Surrogate-model predictions

When P63/mmc Tb(0001) on Cmcm TiSi2(021) is calculated with estimated r²SCAN+rVV10, the interfacial work of separation is 3.36 J/m^2.